Ba2Ti3O8 (P21/c), neutral Ti vacancy, Ti-rich by ML-r2SCAN -> ΔEf 12.67 eV